Neural-network predictions for known or invented materials (not calculations)

Task: estimate the ML-r²SCAN+rVV10 with HSE06 band edges result for ZrGeO4 (103) on top of Bi2Al4O9 (100).
Answer: valence offset (film less substrate) -1.3 eV

Task: estimate the ML-r²SCAN+rVV10 with HSE06 band edges result for RuS2 (100) on top of Gd3BiO3 (100) (remark: 4f levels left out).
Answer: valence offset (film less substrate) -2.1 eV

Q: What does ML-r²SCAN+rVV10 with HSE06 band edges give for La2O2Se (0001) on top of Ge (100)?
A: The valence offset (film less substrate) is -2.0 eV.

Task: estimate the ML-r²SCAN+rVV10 with HSE06 band edges result for Pa-3 MgTe2(110) on Ama2 Sr2SnS4(010).
Answer: valence offset (film less substrate) 1.2 eV